To the reader: each result here is what a machine-learned model estimates the named functional would give, not a calculation or measurement. Some random noise has been added.

Within ML-r2SCAN, the minimum segregation energy (interface minus semiconductor interior, at the most favourable site) for YGa6 on Si(001) with Zn at an interstitial site at the interface (remark: an idealized interface) comes to -1.9 eV.
[ML-r2SCAN] The interface segregation energy (referenced to the dopant inside the semiconductor, negative if the best interface site attracts it) for Zn at an interstitial site at the buried interface of YGa6-covered Si(001) (remark: an idealized interface) is -1.86 eV.
For a system consisting of the dopant-decorated vacancy Mg2BiV in Si (Fd-3m), the ML-HSE06 total binding energy (fully separated minus clustered, neutral charge states throughout) is 5.5 eV.
[ML-HSE06] The defect-defect binding energy for the V_O defect as a nearest neighbour of the Pd interstitial in Ga2O3 (remark: all defects neutral) is 3.1 eV.
